Neural-network predictions for possibly hypothetical materials

MgIn2SeS3 in C2/m, no. 12 by ML-r²SCAN+rVV10 (remark: without LO-TO splitting) => top optical phonon 347 cm-1
Y3MnGaS7 in P63, no. 173 by ML-r2SCAN (remark: without LO-TO splitting) => top optical phonon 395 cm-1
PrTi3Fe4O12 in Im-3, no. 204 by ML-r²SCAN+U (remark: without LO-TO splitting) => top optical phonon 672 cm-1
CdBe4Se5 in C2 by ML-r2SCAN (remark: without LO-TO splitting) => top optical phonon 560 cm-1